Estimates, from a fitted model

Columns: ML-estimated melting temperature [K]; ML-estimated Young's modulus [GPa]
Bi2Gd4O9 (Pbcn, no. 60) | 1800 117
SnGaCs2I6Cl3 | 570 13.2
CaP | 1700 83
RbSiPSe | 1000 28.8
GdTe0.6042S0.4028O0.015 | 2100 87
Sn2La | 1500 78
ZrTa4Co4Si8 | 2100 319
TlBiP2O6 | 970 56
SrAl2Ge2O8 | 1800 94
Au2W | 1800 192
CdAlCl4 | 530 16.7
CuOIn4N4 | 1500 134
SnIBr | 540 21.7
CoC2 | 1600 310
Sn3Gd5 | 2000 89
ScRbTe3O8 | 1200 52
Al7Nb3 | 1900 251
Cd2YPS6 | 1200 55
BiCu3 | 940 88
TaRb7Ge3O12 | 1400 49.4
SrTa2 | 1800 83
Cr3HS5 | 1400 96
Sn2Ce | 1500 86
Ti2Zr | 1700 95
CdLi2H2S3 | 790 27.1
Bi4Co6La3Se4S4 | 1300 90
Cl19I6InSb2 | 400 13.1
Sn3Ni5 | 1300 159
NiCo3F8 | 1300 99
Os0.88Pt0.12 | 3000 601
HgLi2TeI7Br | 580 16.5
Ta2Cr3P2Pb6O25 | 1200 63